Surrogate-model predictions for possibly hypothetical materials (not calculations).

tetragonal Ca2Ag3Zn4Sn [P-4m2]; ML-r2SCAN meta-GGA; plasma energy ħω_p: 5.16 eV
orthorhombic YMo2N3 [Cmme]; ML-r2SCAN meta-GGA; plasma energy ħω_p: 2.86 eV
triclinic Ti2HgC [P1]; ML-r2SCAN, from the Fermi surface; mean plasma frequency: 2.97 eV
tetragonal V5SiGa2 [I4/mcm]; ML-r2SCAN meta-GGA; plasma energy ħω_p: 2.02 eV
tetragonal Y5Se6 [I41/a]; ML-r2SCAN+rVV10; plasma energy ħω_p: 4.01 eV
tetragonal BaCu2Ge2 [I4/mmm]; ML-r2SCAN meta-GGA; plasma energy ħω_p: 5.26 eV
tetragonal ZrPd9Au2 [P4/mmm]; ML-r2SCAN meta-GGA; plasma energy ħω_p: 3.96 eV
tetragonal Mg3NpSc9Al6Ir2 [P4/mmm]; ML-r2SCAN meta-GGA; plasma energy ħω_p: 1.88 eV
rhombohedral ZnSbAs [R3m]; ML-r2SCAN meta-GGA; plasma energy ħω_p: 3.83 eV
Sc12Zn4In3SiN6 [Cmcm]; ML-r2SCAN meta-GGA; plasma energy ħω_p: 2.45 eV
monoclinic Li3ThPd2 [C2/m]; ML-r2SCAN meta-GGA; plasma energy ħω_p: 3.08 eV
hexagonal BaCu3Te3 [P63/m]; ML-r2SCAN meta-GGA; unscreened plasma frequency ωp from the r²SCAN functional: 2.07 eV